Output of a DFT surrogate for possibly hypothetical materials

Compound & Symmetry & Case & Theory & Remark & Result \\
\hline
LaSiO$_{x}$ glass (La:Si = 66:34) & - & - & ML-hybrid DFT (HSE06) & a learned potential made the glass & estimated E$_{g}$ including tail states 5.41 eV \\
Cr9Mg4C6 & P63/mmc & (0001) surface & ML-DFT (r2SCAN) & - & workfunction 3.80 eV \\
CrTiSe$_{4}$ & P2/m & (1 0 0) surface plane & ML-r²SCAN+rVV10 & - & workfunction 5.94 eV \\
CuInSe2 & I-42d & F on Se's site & ML-r²SCAN with HSE06 band edges & further charges may be stable & donor level (+/0) above E$_{v}$ 0.79 eV \\
RaSi(PO$_{4}$)$_{2}$ & Pmn2$_{1}$ & - & ML-DFT (r2SCAN) & - & average LTC at 300 K excluding isotope scattering, from r2SCAN Boltzmann transport calculations 3.5 W/(m K) \\
Sr$_{4}$Al$_{2}$TlGaO$_{10}$ & Ima2 & temp. 300 K & ML-DFT (r2SCAN) & - & lattice thermal conductivity without isotope scattering 1.84 W/(m K) \\
ScPtGe & F-43m & - & ML-DFT (r2SCAN) & - & B$_{0}$ 129 GPa \\
junction between Ba$_{0.5}$Pb$_{0.5}$Zr$_{0.5}$Sn$_{0.5}$O$_{3}$ and La$_{0.5}$Y$_{0.5}$ScO$_{3}$, pseudomorphic on LaGaO$_{3}$(001) & - & - & an ML model of a dielectric-dependent hybrid + spin-orbit coupling & this method failed a lab check & conduction band offset (second layer relative to the first layer) 1.88 eV \\
TmAu$_{3}$ & Pmmn & (0 1 0) surface plane & ML-DFT (r2SCAN) & - & surface energy γ 1.10 J m⁻² \\
junction between β-Al$_{0.25}$Ga$_{1.75}$O$_{3}$ and β-Ga$_{2}$O$_{3}$, pseudomorphic on β-Al$_{0.25}$In$_{0.5}$Ga$_{1.25}$O$_{3}$(010) & - & - & an ML model of a dielectric-dependent hybrid + spin-orbit coupling & this method failed a lab check & conduction band offset (second layer relative to the first layer) -0.21 eV \\
Y$_{2}$Zr$_{2}$Co$_{2}$Al$_{5}$ & Pbam & (1 0 0) surface plane & ML-DFT (r2SCAN) & - & surface energy γ 1.68 J m⁻² \\
SrAcMgAsO6 & P42/mmc & - & ML-DFT (r2SCAN) & - & static dielectric constant 19.6 \\
Mn$_{2}$Te & I4/mmm & (0 0 1) surface plane & ML-DFT (r2SCAN) & - & surface energy γ 0.21 J m⁻² \\
CoPd2Pt2 & I4/mmm & Pd and Pt on each other's sites, charge: 0 & ML-DFT (r2SCAN) & - & energy cost of swapping two nearby atoms 0.17 eV \\
NaMgP & P6$_{3}$mc & Mg$_{Na}$ defect & ML-hybrid DFT (HSE06) & further charges may be stable & acceptor level (0/-) above E$_{v}$ 2.29 eV \\
Cr2TiO8 & P213 & - & ML-r²SCAN+rVV10 & - & estimated E$_{gap}$ 2.29 eV \\
junction between GaAs and In$_{0.3125}$Al$_{0.25}$Ga$_{0.4375}$As, pseudomorphic on InP(001) & - & - & ML-HSE06 + spin-orbit coupling & this method failed a lab check & valence band offset (first layer relative to the second layer) 0.24 eV \\
HfVBa$_{2}$ & P4/mmm & v$_{Ba}^{0}$ defect, Ba-rich & ML-DFT (r2SCAN) & - & E$_{form}$ 1.16 eV \\
Ta$_{3}$Mn$_{3}$N & Fd-3m & (1 1 1) surface plane & ML-r²SCAN+rVV10 & - & surface energy γ 2.80 J m⁻² \\
Na$_{8}$TaNb$_{7}$O$_{24}$ & R3 & Na vacancy hopping, ion charge: 1, path: the easiest & ML-r²SCAN on a learned potential's paths & - & diffusion barrier 1.12 eV \\
amorphous In59Al31Sb6Zn4 oxide & - & - & ML-r²SCAN+rVV10 & a learned potential made the glass & formation energy E$_{f}$ -2.20 eV atom⁻¹ \\
Ir$_{4}$Ge$_{5}$ & P2$_{1}$/m & (1 0 -2) surface plane & ML-DFT (r2SCAN) & - & surface energy γ 1.50 J m⁻² \\
fcc Cu (110) covered by cubic YN (100) & - & - & ML-r²SCAN+rVV10 & this method failed a lab check & ideal work of separation 1.85 J m⁻² \\
Al$_{2}$(AsO$_{4}$)(OH)$_{3}$ & C2/m & - & ML-hybrid DFT (HSE06) & - & estimated E$_{gap}$ 6.40 eV \\
1L GaS in contact with NiSi$_{2}$ (110) & - & - & ML-r²SCAN+rVV10 & - & unrelaxed interfacial cleavage energy 0.31 J m⁻² \\
Ni$_{3}$In$_{2}$Ge & P6/mmm & - & ML-DFT (r2SCAN) & - & B$_{0}$ 127 GPa \\
Na$_{8}$Hf$_{3}$Fe$_{2}$Se$_{3}$O$_{19}$ & P-4 & carriers: electrons & ML-HSE06 with spin-orbit coupling where it matters, over all directions & - & CBM effective mass 2.31 m₀ \\
Sn–Se glass (46 at.% Sn and 54 at.% Se) & - & - & ML-r²SCAN with HSE06's shift & a learned potential made the glass; this method failed a lab check & estimated optical band gap (Tauc) 0.91 eV \\
SiO$_{2}$/HfO$_{2}$ (amorphous, oxide dipole layer with Dy/Tm = 50/50) & - & - & ML-DFT (r2SCAN) & a learned potential made the glass; this method failed a lab check; the HfO2 is largely crystalline & ΔV$_{th}$ -0.316 V \\
elemental chromium (Cr) & Im-3m & isolated Mn solute atom & ML-DFT (r2SCAN) & - & enthalpy of dissolution of the solute from its elemental form 0.26 eV \\
Mn$_{4}$CoZnN$_{2}$ & P-6m2 & - & ML-DFT (r2SCAN) & - & bare plasma frequency ω$_{pl}$ 2.20 eV \\
CaMg$_{2}$BiAs & P3m1 & B$_{Ca}$ defect, Δμ at the growth limit of lowest defect ΔH$_{f}$ & ML-r²SCAN with HSE06 band edges & further charges may be stable & defect formation energy at mid-gap 2.81 eV \\